Values estimated by a neural network for materials that may not exist

ML-r2SCAN+rVV10 predicts that the NbSe2/1L MoSSe (S side down) junction has an unrelaxed separation energy per unit area of 0.31 J/m².